These calculated values have been blurred a little, so none is exact

According to approximate HSE06, a vacancy on the In sublattice adjacent to the Sn_In substitutional defect in CuAu-type InGaAs2 (an ordered alloy) (remark: Sn_In–v_In can rearrange into a lower defect; v_In can rearrange into a lower defect) has a binding energy of the neutral pair of 0.77 eV.
According to approximate HSE06, a Hf_Zr substitution paired with substitutional Sc on the Zr sublattice in monoclinic ZrO2 (P21/c) has a fixed-charge binding energy for Hf_Zr(0) + Sc_Zr(0) → Hf_Zr–Sc_Zr(0) of -0.23 eV.